compound	symmetry	method	remark	highest zone-center phonon frequency [cm⁻¹]
In2AlSb3	Cc	ML-r2SCANh	without LO-TO splitting	306
Sc4ReCl6	Pbam	ML-r2SCAN	without LO-TO splitting	345
Ho4Fe4Si4Pt3C3	C2/m	ML-r2SCAN	without LO-TO splitting	915
Mn4Cu2H3Br3O7	C2/m	ML-r2SCAN+U	without LO-TO splitting	3324
HgMnO2	C2/m	ML-r2SCAN+U	without LO-TO splitting	616
SbCl3F2	P-1	ML-r2SCAN+rVV10	without LO-TO splitting	550
KLaCdSiHgTe6	C2	ML-r2SCAN+rVV10	without LO-TO splitting	358
Ba2SrGa2As4	C2/m	ML-r2SCAN+rVV10	without LO-TO splitting	248